Formula  Method  Remark  Static dielectric constant
amorphous tellurium aluminum niobium oxide (Te₀.₄₇Al₀.₂₉Nb₀.₂₄O₁.₉₇₅)  ML-r²SCAN  a learned potential made the glass  16.2